# Predictions of a model fitted to DFT for materials that may not exist (not first-principles results)

compound	space group	method	result
Ba2TiOF6	C2/m	ML-DFT-HSE06	electronic contribution to the dielectric constant 2.58
NbTi2FeO8	Amm2	ML-HSE06, on the structure from r²SCAN+U	electronic contribution to the dielectric constant 5.79
C6H5O4N3	P-1	ML-DFT-r2SCAN	electronic dielectric permittivity ε_el (r2SCAN meta-GGA) 3.08
Bi2CdMnO6	R3	ML-r²SCAN+U and HSE06	electronic contribution to the dielectric constant 6.43